Estimates, from a fitted model

For each compound: ML-estimated band-gap energy [electron volts]; ML-estimated formation enthalpy [eV/atom]; ML-estimated melting point T_m [K]; ML-estimated thermal conductivity λ [W/(cm K)]
In2Se4Sr: 2.38 -1.14 1246 0.011
Cl2O3SiSr2: 6.48 -3.18 1573 0.019
ClPS5Yb6: 1.08 -2.25 1970 0.017
Fe0.59Zn0.41GeN2: 2.15 -0.27 1609 0.11
Li0.05Na0.95SrAs: 1.30 -1.01 1418 0.015
Ga0.3In0.7P: 1.71 -0.40 1302 0.16
Sn0.2In0.8SiSe3: 1.77 -0.56 998 0.008
InMgP3Zn2: 1.39 -0.44 1293 0.029
BaCsCuS3: 1.49 -1.33 1136 0.0071
B3BiCuSe13Sr6: 1.72 -1.24 1212 0.0061
C6CrN6Rb3: 3.75 -0.22 699 0.015
Ca2AgCrS4: 1.61 -1.46 1516 0.011
CaZn0.95Ni0.05Si3O8: 6.04 -3.03 1638 0.022
Cs0.01Rb3.99Ge3B6O17: 5.42 -2.42 1236 0.030
MgO3Pt: 2.26 -1.64 1735 0.13
Cd7Cl2O16P4: 4.51 -2.05 1477 0.018
NSi3: 1.13 -0.23 1444 0.25
orthorhombic Si0.2Sn0.8As2 (Pbam): 0.65 -0.08 814 0.024
Zn0.99Cd0.01Te: 2.26 -0.60 1499 0.09
NdBrS0.75O0.25: 3.34 -2.60 1415 0.011
Sn0.92Ge0.08Se: 0.84 -0.43 948 0.010
F7Mn3O9Pd: 1.54 -1.39 470 0.019
orthorhombic InS9SbTb4 (Aea2): 2.14 -1.71 1467 0.0071
triclinic S11Tl4V2 (P-1): 1.51 -0.49 826 0.008
Gd0.36Er0.64VO4: 3.61 -3.16 1941 0.064
Nd2Zr0.12Ir1.88O7: 0.20 -2.36 1878 0.030
SiO1.9N0.1: 7.78 -3.03 1499 0.049
Ge6O18Rh2Zn3: 2.79 -1.74 1442 0.038
Ba4GaNa0.96Li0.04Se6: 2.59 -1.88 1471 0.008
Mn0.8C0.2O2: 1.52 -1.76 1379 0.062
Br2O6Zn: 4.87 -0.36 538 0.017
La2HfTiO7: 3.53 -3.75 2314 0.015